Estimated by a model fitted to DFT

{"formula": "P63/m Nb3Se4(10-10) on Fm-3m SrTe(100)", "xc": "ML-predicted r2SCAN+rVV10", "remark": "this method failed a lab check: work of separation", "work of separation [J/m²]": 0.79}
{"formula": "fcc Cu(111)/hexagonal SrAgP(10-14)", "xc": "ML-predicted r2SCAN+rVV10", "remark": "this method failed a lab check: work of separation", "work of separation [J/m²]": 1.64}
{"formula": "orthorhombic YF3(101)/cubic ThO2(111)", "xc": "ML-predicted r2SCAN+rVV10", "work of separation [J/m²]": 1.07}
{"formula": "Pb(001) coating on O-ended PdCoO2(0001)", "xc": "ML-predicted r2SCAN+rVV10", "remark": "this method has passed no lab check, and failed one on pairs that react", "work of separation [J/m²]": 2.31}